Estimates for ideal, clean interfaces

Crystal  Functional  Remark  Work of separation [J/m²]
CaAg (001) (Cmcm) on a GaN (10-10) (P63mc) substrate  ML-estimated r2SCAN+rVV10  this method failed a lab check: work of separation  2
AuZn (110) (Pm-3m) on a Ni3P (101) (I-4) substrate  ML-estimated r2SCAN+rVV10  -  2.7
PtTe2 (0001) (P-3m1) on a NaYS2 (0001) (R-3m) substrate  ML-estimated r2SCAN+rVV10  this method failed a lab check: work of separation  0.4
R-3c AlF3(10-11) on P3121 Se(10-10)  ML-estimated r2SCAN+rVV10  -  0.2
Ni3P (100) (I-4) on a LaCuO2 (01-12) (R-3m) substrate  ML-estimated r2SCAN+rVV10  this method failed a lab check: work of separation  1.3
Pm-3m YAg(110) on Fm-3m Ag(100)  ML-estimated r2SCAN+rVV10  -  2.2
YMg (111) (Pm-3m) on a SiO2 (10-10) (P3221) substrate  ML-estimated r2SCAN+rVV10  this method failed a lab check: work of separation  3.3
Cs2PbCl6 (100) (Fm-3m) on a La2SiO5 (100) (P21/c) substrate  ML-estimated r2SCAN+rVV10  -  0.4
Cd (0001) bonded to NaTaO3 (120)  ML-estimated r2SCAN+rVV10  this method failed a lab check: a work of adhesion's change between two substrates  0.4
NbIr3 (100) (Pm-3m) on an AlO2H (100) (Pnma) substrate  ML-estimated r2SCAN+rVV10  this method failed a lab check: work of separation  1.1
TiTc (100) (Pm-3m) on an YGa2 (0001) (P6/mmm) substrate  ML-estimated r2SCAN+rVV10  -  3.6
NiB (110) (Cmcm) on a TiGa3 (112) (I4/mmm) substrate  ML-estimated r2SCAN+rVV10  -  3.1
Zr5Te6 (11-20) (P-3m1) on a Mn5Ge3 (10-10) (P63/mcm) substrate  ML-estimated r2SCAN+rVV10  -  1.7
PdSe2 (001) (Pbca) on a LaYO3 (100) (Pnma) substrate  ML-estimated r2SCAN+rVV10  -  0.6
ErMg (111) (Pm-3m) on a Sr2TiO4 (001) (I4/mmm) substrate  ML-estimated r2SCAN+rVV10  this method failed a lab check: work of separation  1.8
ZrTe3 (10-1) (P21/m) on a CaF2 (110) (Fm-3m) substrate  ML-estimated r2SCAN+rVV10  this method failed a lab check: work of separation  0.3
Gd2BiO2 (103) (I4/mmm) on a BaMg2P2 (0001) (P-3m1) substrate  ML-estimated r2SCAN+rVV10  this method failed a lab check: work of separation  0.9
Zr (0001) bonded to Sc-terminated ScB2 (0001)  ML-estimated r2SCAN+rVV10  this method has passed no lab check, and failed one on pairs that react  3.1
P4/mbm Hf3Si2(100) on P-421c Pd4S(110)  ML-estimated r2SCAN+rVV10  -  5.3
CuAl (001) (C2/m) on a LaMg3 (100) (Fm-3m) substrate  ML-estimated r2SCAN+rVV10  -  2.7
Co2FeAl (100) (Fm-3m) on a Ba2ZrS4 (001) (I4/mmm) substrate  ML-estimated r2SCAN+rVV10  this method failed a lab check: work of separation  1.4
Fd-3m NdPt2(110) on I4/m Hf5Te4(110)  ML-estimated r2SCAN+rVV10  -  2
Ca (110) (Fm-3m) on a BaO2 (001) (I4/mmm) substrate  ML-estimated r2SCAN+rVV10  this method failed a lab check: work of separation  3
Tl (0001) bonded to Zr-terminated CaZrO3 (010)  ML-estimated r2SCAN+rVV10  this method failed a lab check: a work of adhesion's change between two substrates  0.6
Ti5Si3 (10-11) (P63/mcm) on a SrCuAs (11-20) (P63/mmc) substrate  ML-estimated r2SCAN+rVV10  this method failed a lab check: work of separation  1.9
Sb2Te (0001) (P-3m1) on a NdCd (110) (Pm-3m) substrate  ML-estimated r2SCAN+rVV10  -  1.4
C2/m As2Te3(201) on P4/nmm LaCuOSe(101)  ML-estimated r2SCAN+rVV10  -  0.5
La(111) on Mo-ended SrMoO3(001) (cubic perovskite structure)  ML-estimated r2SCAN+rVV10  this method has passed no lab check, and failed one on pairs that react  2.6
Pm-3m VIr3(111) on P3221 SiO2(01-11)  ML-estimated r2SCAN+rVV10  this method failed a lab check: work of separation  2
PtSi (101) (Pnma) on a Ga2Te5 (101) (I4/m) substrate  ML-estimated r2SCAN+rVV10  this method failed a lab check: work of separation  1.2
P4132 Nb3Al2C(110) on F-43m ZnSe(110)  ML-estimated r2SCAN+rVV10  this method failed a lab check: work of separation  1.6
Ti3Al (0001) (P63/mmc) on a Mo (110) (Im-3m) substrate  ML-estimated r2SCAN+rVV10  -  5.3